Estimated by a model fitted to DFT

formula & method & remark & work per unit area to separate the interface into two free surfaces [J/m^2] \\
\hline
film of Ti5Se4 (100) [I4/m] on ThCu2P2 (0001) [P-3m1] & ML-predicted r2SCAN+rVV10 & this method failed a lab check: work of separation & 0.67 \\
film of SrNbO3 (010) [Pnma] on Al (110) [Fm-3m] & ML-predicted r2SCAN+rVV10 & - & 1.91 \\
F-43m ScNiSb(110) on F-43m NdPdBi(110) & ML-predicted r2SCAN+rVV10 & - & 1.86 \\
film of Pt2B (0001) [P63/mmc] on YPO4 (110) [I41/amd] & ML-predicted r2SCAN+rVV10 & this method failed a lab check: work of separation & 0.97 \\
Fm-3m Cu(111) on I-42d CuGaSe2(101) & ML-predicted r2SCAN+rVV10 & this method failed a lab check: work of separation & 1.41 \\
film of CoSi2 (111) [Fm-3m] on Mo2N (101) [I41/amd] & ML-predicted r2SCAN+rVV10 & - & 4.25 \\
film of NdMg2 (110) [Fd-3m] on ScGe (001) [Cmcm] & ML-predicted r2SCAN+rVV10 & - & 1.86 \\
film of SrS (100) [Fm-3m] on MgF2 (100) [P42/mnm] & ML-predicted r2SCAN+rVV10 & - & 0.42 \\
film of TiGe2 (010) [Fddd] on HfSi2 (010) [Cmcm] & ML-predicted r2SCAN+rVV10 & - & 2.87 \\
film of V2B3 (010) [Cmcm] on ScNiSb (110) [F-43m] & ML-predicted r2SCAN+rVV10 & this method failed a lab check: work of separation & 3.07 \\
film of Ta4AlC3 (0001) [P63/mmc] on Ni (111) [Fm-3m] & ML-predicted r2SCAN+rVV10 & - & 5.24 \\
film of TaO2 (100) [P42/mnm] on BiTi8O7 (010) [Cmmm] & ML-predicted r2SCAN+rVV10 & - & 1.63 \\